ML-r2SCAN predicts that Zn4S3Se (space group P-4m2) has an optical reflectivity at photon energies below Eg of 0.166.

ML-r2SCAN+U and PBEsol+U predicts that Cr1 Mn1 O6 Sb1 (space group P42nm) has an optical reflectivity at photon energies below Eg of 0.213.

ML-r2SCAN gives O9 Sc1 V3 (space group P-1) an optical reflectivity at photon energies below Eg of 0.110.

ML-r2SCAN and r2SCAN+rVV10 gives Ca1 Ge2 S1 Se3 (space group Cmm2) an optical reflectivity at photon energies below Eg of 0.216.

ML-HSE06 predicts that Al1 N11 P6 (space group C2/m) has an optical reflectivity at photon energies below Eg of 0.113.

ML-HSE06 gives As4 Cr1 Mn3 O16 Sn4 (space group Pnma) an optical reflectivity at photon energies below Eg of 0.108.

ML-r2SCAN predicts that Cr1 Cs1 O2 (space group Cmcm) has an optical reflectivity at photon energies below Eg of 0.099.

ML-HSE06 gives Ag1 Cr3 O8 (space group C2/m) an optical reflectivity at photon energies below Eg of 0.138.

ML-HSE06 gives Bi4 Hf1 O16 Ti1 Y4 (space group P21) an optical reflectivity at photon energies below Eg of 0.133.

ML-r2SCAN gives B2 Bi3 O15 Sc1 Si3 (space group P63) an optical reflectivity at photon energies below Eg of 0.109.

ML-r2SCAN predicts that Cu1 Ir1 S2 (space group R-3m) has an optical reflectivity at photon energies below Eg of 0.281.

ML-HSE06 predicts that Ba1 O6 P2 (space group C222) has an optical reflectivity at photon energies below Eg of 0.0517.

ML-HSE06 predicts that Bi2 Mg5 O2 Se5 Te1 (space group R-3m) has an optical reflectivity at photon energies below Eg of 0.251.

ML-HSE06 gives Sr2Ni(SeO3)2F2 (space group Pnnm) an optical reflectivity at photon energies below Eg of 0.0681.

ML-r2SCAN and r2SCAN+rVV10 predicts that Ge5 Se1 Te4 (space group C2/m) has an optical reflectivity at photon energies below Eg of 0.477.

ML-HSE06 gives Ce3 F2 O4 (space group Pmn21) an optical reflectivity at photon energies below Eg of 0.133.